Approximate values: calculated results with some random noise added.

Within the approximate r2SCAN approximation, the interfacial segregation energy relative to bulk In0.25Ga0.75As for Ge_Ga or Ge_In at the In0.25Ga0.75As/GaAs(001) interface (0.78×10¹⁴ per cm²) takes the value about 0.11 eV.
Q: What is the approximate r2SCAN+rVV10 with HSE06 band edges VBO (Ba4Ta2O9 relative to ZnTe) for Ba4Ta2O9(10-10)/ZnTe(110)? A: about -1.66 eV.
The approximate r2SCAN+rVV10 with HSE06 band edges number for the VBO (WSe2 relative to WSSe) of WSSe on WSe2 (remark: this method failed a lab check: barrier for holes) is 0.15 eV.
For the metastable (2-/3-) defect level below the bottom of the conduction band of Sc_{Ti}-Vac_{Sr} in antiferrodistortive strontium titanate (remark: sensitive to the host's soft mode; the perfect host can distort, which the reference lacks), approximate HSE06 yields about 2.91 eV.
The work of separation W_sep for TiAl(101) on AlF3(11−20) (rhombohedral trifluoride structure) (remark: this method failed a lab check: a work of adhesion's change between two substrates), according to approximate r2SCAN+rVV10, is about 0.48 J/m².
[approximate r2SCAN] The (0/1-) defect level above the top of the valence band for F on O's site next to Ti on Hf's site in HfZrO4 (Pc, an ordered alloy) is 4.33 eV.
In approximate r2SCAN, the E_rel (lowest found at r = 4.9 Å, q = +2, zero at the nearest pair) associated with N_{P}-P_{In} in cubic indium phosphide (F-43m) is about -0.14 eV.
